These calculated values have been blurred a little, so none is exact

approximate HSE06 hybrid DFT gives B on Si's site next to N on O's site in alpha-quartz SiO2 (P3221) (remark: B_Si–N_O(+3) may not be converged; the host may rearrange around B_Si–N_O(+3)) a binding energy (positive if they attract) (B_Si(+1) + N_O(+1) + h⁺ → B_Si–N_O(+3)) of 2.56 eV.
approximate HSE06 hybrid DFT predicts that a vacancy of W next to a vacancy of W in 2H-WS2 (P63/mmc) (remark: the host may rearrange around v_W–v_W(-1)) has a binding energy (positive if they attract) (v_W(-1) + v_W(0) → v_W–v_W(-1)) of 2.38 eV.
approximate HSE06 hybrid DFT predicts that a defect pair of Si at the Ga position and a H interstitial defect (Si_{Ga}–H_{i}) in monoclinic indium gallium zinc oxide (P2/m) (an ordered alloy) has a binding energy (positive if they attract) (Si_Ga(+1) + H_i(+1) → Si_Ga–H_i(+2)) of -0.12 eV.
approximate HSE06 hybrid DFT gives In on Ga's site next to P on N's site in wurtzite GaN (P63mc) a binding energy (positive if they attract) (Fermi level at the valence band's top) of -0.15 eV.